Machine-learned estimates follow: all values approximate what the named method would give, and none is a calculation or measurement. Some random noise has been added.

The ML-DFT (r2SCAN) value of the interface segregation energy for a single nitrogen interstitial at the Lu5Si3 (relaxed from COD 7222809)/Si(001) interface (remark: an idealized interface) is -2.31 eV.
Note that the ML-DFT (r2SCAN) dopant segregation energy (best interface site relative to the semiconductor interior, negative if the interface is preferred) for arsenic on the Si sublattice at the interface that Si(111) forms with Re (remark: an idealized interface) is -0.56 eV.
The ML-DFT (r2SCAN) dopant segregation energy (best interface site relative to the semiconductor interior, negative if the interface is preferred) for the a-Ga0.7La0.3O1.5/Si(001) heterointerface hosting one platinum atom in an interstitial position (remark: an idealized interface; a learned potential made the glass) is about -0.1 eV.
The predicted best-site segregation energy (interface minus semiconductor interior) for bismuth on a host lattice site in the interfacial region of CoSi (FeSi type)/Si(111) (remark: an idealized interface), using ML-DFT (r2SCAN), is about -1.58 eV.
The ML-DFT (r2SCAN) value of the best-site segregation energy (interface minus semiconductor interior) for substitutional germanium at the interface of BaSi6 on Si(001) (remark: an idealized interface) is about -0.24 eV.
Within ML-DFT (r2SCAN), the dopant segregation energy (positive if the dopant prefers the semiconductor interior to every interface site) for an interface between ZrSi2 and Si(110) containing an extra sulfur atom between lattice sites (remark: an idealized interface) comes to -2.52 eV.
When the NbSi2 (CrSi2 type)/SiGe(001) interface with magnesium on the Si sublattice (remark: an idealized interface) is treated with ML-DFT (r2SCAN), the energy of segregation (dopant at the optimal interface site minus dopant in the semiconductor) is -2.04 eV.
For interstitial sulfur at an interface site in the a-La0.8Si0.2O1.6/Si(001) stack (remark: an idealized interface; a learned potential made the glass), the ML-DFT (r2SCAN) interface segregation energy (lowest-energy interface site minus semiconductor bulk site) is -4.0 eV.
For the segregation energy per atom (most stable interface position minus a position inside the semiconductor) of a single boron atom replacing Si at the buried interface of VGe2-covered Si(110) (remark: an idealized interface), ML-DFT (r2SCAN) yields -0.71 eV.
We report the ML-DFT (r2SCAN) segregation energy (dopant energy at the best interface site minus that inside the semiconductor) for an extra platinum atom between lattice sites at the interface of Si(111) with an overlayer of MgGa2 (relaxed from COD 1523559) (remark: an idealized interface) as -2.33 eV.
The ML-DFT (r2SCAN) number for the segregation energy per dopant atom of beryllium on the Si sublattice at the Si(111) face beneath a layer of ScZn12 (relaxed from COD 1527690) (remark: an idealized interface) is about -1.8 eV.
In the ML-DFT (r2SCAN) description of interstitial iron where NiAs (NiAs type) meets Ge(001) (remark: an idealized interface), the best-site segregation energy is about -2.91 eV.
If you need the segregation energy for the Hf5Ge3/Si(001) interface with interstitial zirconium (remark: an idealized interface), ML-DFT (r2SCAN) gives -4.1 eV.
